Values estimated by a neural network:

In3Zr gate electrode on HfO2 / ML-r2SCAN (remark: a learned potential made the glass) / work of separation W_sep without relaxation: 0.89 J/m^2